Estimates for ideal, clean interfaces

crystal  method  remark  interfacial work of separation [J m-2]
P21/c Co2Al9(001) on F-43m ScNiSb(110)  ML-r²SCAN+rVV10  this method failed a lab check: work of separation  2.3
P-4m2 HgCdTe2(112) [zincblende (110)] on Fm-3m CeO2(111)  ML-r²SCAN+rVV10  -  0.3
Pnnm Pd2B(110) on R-3m RbTbS2(0001)  ML-r²SCAN+rVV10  this method failed a lab check: work of separation  0.4
Pa-3 PdSb2(100) on P4mm BaTiO3(100)  ML-r²SCAN+rVV10  this method failed a lab check: work of separation  0.6
TiSi₂(001) [Cmcm]/body-centered cubic W(110)  ML-r²SCAN+rVV10  -  4.4
Fm-3m YSe(100) on P63/mmc Ti3AlC2(0001)  ML-r²SCAN+rVV10  -  2.1
I41/amd Mo2N(101) on R-3m RbTbSe2(10-14)  ML-r²SCAN+rVV10  this method failed a lab check: work of separation  1.8
Pm-3m NiAl(110) on P63mc CdSe(0001)A  ML-r²SCAN+rVV10  this method failed a lab check: work of separation  1.1
LaMg₂(110)/Li(100)  ML-r²SCAN+rVV10  -  1.3
LaGaO₃(100)/SiC(110) [F4̄3m]  ML-r²SCAN+rVV10  -  3.6
Imm2 Cu2SnTe3(010) on I-4 Ni3P(110)  ML-r²SCAN+rVV10  -  1.4
Zr(0001)/Ti₃Al(0001)  ML-r²SCAN+rVV10  -  3.8
Ca(111) on ZrSi₂(001)  ML-r²SCAN+rVV10  this method has passed no lab check, and failed one on pairs that react  1.9
NiO(100)/MgGeO₃(111̄)  ML-r²SCAN+rVV10  -  1.1
V(100)/ScSe(100)  ML-r²SCAN+rVV10  -  1.9
YAg(110)/AuSn(101̄1)  ML-r²SCAN+rVV10  -  2.3
Bi₂Al₄O₉(010)/AlP(110)  ML-r²SCAN+rVV10  -  0.8
rhombohedral Al₂O₃(011̄2)/AlGaN₂(010) [wurtzite (10-10)]  ML-r²SCAN+rVV10  -  1.3
Ag(111) on MoO3(100) (molybdite structure)  ML-r²SCAN+rVV10  this method failed a lab check: a work of adhesion's change between two substrates  0.8
P-6m2 NbN(10-10) on Pa-3 PtAs2(110)  ML-r²SCAN+rVV10  this method failed a lab check: work of separation  1.1
Fd-3m Bi2Ir2O7(100) on Fm-3m LaN(100)  ML-r²SCAN+rVV10  this method failed a lab check: work of separation  1.8
K₂Se(111)/CaCN₂(011̄2)  ML-r²SCAN+rVV10  -  0.3
Li₂S(111)/YVO₄(100)  ML-r²SCAN+rVV10  -  0.5
K₂HgO₂(110)/ZnAs(001)  ML-r²SCAN+rVV10  -  0.7
Ti(101̄0)/Ba₂CaWO₆(001)  ML-r²SCAN+rVV10  this method failed a lab check: work of separation  2.6
Pd(111)/TmAu(111)  ML-r²SCAN+rVV10  -  3.8
TaAs(101)/CrGeTe₃(0001)  ML-r²SCAN+rVV10  this method failed a lab check: work of separation  0.7
LuS(100)/CaF₂(110)  ML-r²SCAN+rVV10  this method failed a lab check: work of separation  1.2
Ca₄Bi₂O(001)/Cs₂HgO₂(001)  ML-r²SCAN+rVV10  -  0.2
MgI₂(0001)/TbVO₄(100)  ML-r²SCAN+rVV10  -  0.3
Mg(0001)/TbAsO₄(100)  ML-r²SCAN+rVV10  this method failed a lab check: work of separation  0.8
Os(101̄0)/InN(112̄0)  ML-r²SCAN+rVV10  this method failed a lab check: work of separation  3.4